# Values estimated by a neural network for known or invented materials

formula  space group  system  functional  remark  result
K4Mn2O7  C2  -  ML-r2SCAN+U  -  electron effective mass m* 11.7 m₀
CaAs2  P21/c  -  ML-r2SCAN  -  εs 18.0
X1-La2SiO5 (100) on top of cubic InP (110)  -  -  ML-r2SCAN+rVV10 with HSE06 band edges  -  ΔEv (film relative to the substrate) -2.46 eV
zinc  I4/mmm  dilute S impurity  ML-r2SCAN  -  ΔH_sol (elemental solute reference) 0.60 eV
amorphous 69.2ZrO2-15.1P2O5-10.7Sc2O3-5TiO2 (mol%)  -  -  ML-r2SCAN+rVV10  a learned potential made the glass  mass density (ρ) 4.37 g/cc
Cu2SiTe3  Cmc21  Te_Si  ML-DD-RSH-CAM  further charges may be stable  (−1/0) thermodynamic transition level above the valence band edge 0.63 eV
amorphous Ti54Al33Si13 oxide  -  -  an ML model of a learned potential  -  mass density (ρ) 3.59 g/cc
Cu2S4Se2V  P3m1  -  ML-r2SCAN+rVV10  -  predicted band-gap energy 0.00 eV
Ru3W on amorphous SiO2  -  -  ML-r2SCAN  a learned potential made the glass  work per unit area to separate the interface without relaxation 1.01 J/m²
VAuFe  Imm2  -  ML-r2SCAN  -  room-temperature resistivity 23.5 μΩ·cm
GaAl4PdSb4  R3m  (11-20) surface  ML-r2SCAN+rVV10  -  specific surface energy 0.78 J/m²
Pt3Sn (111)/1L-PtSe2 contact  -  -  ML-r2SCAN+rVV10  -  energy per unit area to separate the interface into unrelaxed slabs 1.20 J/m²
CsGaRbSb2  Pnma  T = 300 K  ML-r2SCAN  -  isotopically pure lattice thermal conductivity 0.282 W m-1 K-1
K2BaNb2O7  I4/mmm  -  ML-r2SCAN  -  formation enthalpy -2.90 eV per atom
Ca2LaP4  I4/mmm  -  ML-r2SCAN  -  shear modulus μ 31.7 GPa
La (111) on rock salt-structured NaCl (001)  -  -  ML-r2SCAN+rVV10  this method failed a lab check  interface separation energy 0.42 J/m²
ScIr2/AlGaAs2 (001) interface  -  -  ML-r2SCAN  -  γ_int 0.42 J/m²
C36H34N2NiO6  P-1  -  ML-HSE06  -  high-frequency dielectric constant ε∞ 2.93
sodium orthogermanate  P-1  T = 300 K  ML-r2SCAN+U  -  isotopically pure lattice thermal conductivity 3.3 W m-1 K-1
CoLa3O6  Cmc21  -  ML-HSE06  -  predicted band-gap energy 3.24 eV
Ba (110) on orthorhombic perovskite-structured LaScO3 (100)  -  -  ML-r2SCAN+rVV10  this method failed a lab check  interface separation energy 0.93 J/m²
Ga (010) on La-terminated X1 oxyorthosilicate-structured La2SiO5 (010)  -  -  ML-r2SCAN+rVV10  this method failed a lab check  interface separation energy 0.85 J/m²
Cd3F2H6O6Pt  C2/m  -  ML-DD-RSH-CAM with spin-orbit coupling  -  predicted band-gap energy 5.40 eV
C4NTi8(01-15) surface  R-3m  -  ML-r2SCAN  -  specific surface energy 2.42 J/m²
FeZn(0001) surface  R-3m  -  ML-r2SCAN  -  work function Φ 4.37 eV
Ag0.5K0.5TaO3–Sr0.5Ca0.5Sn0.25Ti0.75O3 heterointerface, (001) orientation, at the in-plane lattice constant of LaAlO3  -  -  an ML model of a dielectric-dependent hybrid+SOC  this method failed a lab check  ΔEc (second layer relative to the first layer) 0.18 eV
Ta2Se/1L-SnS contact  -  -  ML-r2SCAN+rVV10 with HSE06 band edges  this method failed a lab check  Schottky barrier height for electrons 0.86 eV
amorphous 53.8In2O3·46.2ZnO  -  -  ML-r2SCAN+rVV10  a learned potential made the glass  mass density (ρ) 6.60 g/cc
Ca2Ni4SiP3  P4mm  -  ML-r2SCAN  -  formation enthalpy -0.87 eV per atom
Ti7O8N3  C2/m  -  ML-HSE06  -  predicted band-gap energy 0.04 eV
ZrGeO4  I-4m2  O migration by the interstitial mechanism, path: the easiest  ML-r2SCAN on a learned potential's paths  -  barrier height for migration 1.10 eV
lanthanum oxyfluoride  R-3m  substitutional vanadium on the La site  ML-HSE06  further charges may be stable  (0/+1) thermodynamic transition level above the valence band edge 3.14 eV